Predictions of a model fitted to DFT for known or invented materials

Formula & Symmetry & Functional & G [GPa] \\
\hline
K2ZnSnTe4 & C2/c & ML-r2SCAN+rVV10 & 8.4 \\
IrV15B16 & Pmm2, orthorhombic & ML-r²SCAN & 237 \\